Surrogate-model predictions for known or invented materials (not first-principles results):

compound  space group  functional  remark  predicted onset above band gap [eV]
rhombohedral Li3Sc3TiSe8  #166  ML-r2SCAN shifted to the HSE06 gap  -  0.096
monoclinic Ba3ZrWO8  #9  ML-r2SCAN shifted to the HSE06 gap  -  0.213
monoclinic Ti2CoIrSi2  #6  ML-r2SCAN shifted to the HSE06 gap  -  0.333
hexagonal BaAgAs  #194  ML-r2SCAN+rVV10 shifted to the HSE06 gap  -  0.108
monoclinic SrPu(VO4)2  #12  ML-r2SCAN shifted to the HSE06 gap  -  0.164
monoclinic BaYGaO4  #11  ML-r2SCAN shifted to the HSE06 gap  -  0.199
C10H22Se2  P21/c  ML-r2SCAN+rVV10 shifted to the HSE06 gap  -  0.087
La3ScBi4O12  R-3  ML-r2SCAN shifted to the HSE06 gap  -  0.181
tetragonal BaBeS2  #115  ML-r2SCAN shifted to the HSE06 gap  -  0.661
orthorhombic Ra3BPSe7  #62  ML-r2SCAN+rVV10 shifted to the HSE06 gap  -  0.300
orthorhombic K2SrCl4  #63  ML-r2SCAN+rVV10 shifted to the HSE06 gap  -  0.179
monoclinic Cs2AuHF6  #8  ML-r2SCAN+rVV10 shifted to the HSE06 gap  -  0.426
Cu2Cr3V(PO4)6  R3  ML-r2SCAN+U shifted to the HSE06 gap  -  0.013
Ra2NbVO6  I4/mmm  ML-r2SCAN+U shifted to the HSE06 gap  -  1.562
monoclinic CsBaVS4  #12  ML-r2SCAN+rVV10 shifted to the HSE06 gap  -  0.172
monoclinic Y2NiO5  #12  ML-r2SCAN+U shifted to the HSE06 gap  -  0.161
monoclinic Pb2ZnO3  #15  ML-r2SCAN+U shifted to the HSE06 gap  -  0.258
monoclinic RaFeF4  #15  ML-r2SCAN+U shifted to the HSE06 gap  -  2.015
trigonal Rb2Co4O7  #162  ML-r2SCAN+U shifted to the HSE06 gap  -  0.114
triclinic PdIr2F12  #2  ML-r2SCAN+rVV10 shifted to the HSE06 gap  -  0.013
monoclinic HfMg4Co2Ge4S4N8  #14  ML-r2SCAN+rVV10 shifted to the HSE06 gap  -  0.217
monoclinic Nd3O3(PO4)  #12  ML-r2SCAN shifted to the HSE06 gap  4f levels left out  0.305
InGa5O8F2  C2/m  ML-r2SCAN shifted to the HSE06 gap  -  0.322
monoclinic CaScSe3  #12  ML-r2SCAN+rVV10 shifted to the HSE06 gap  -  0.442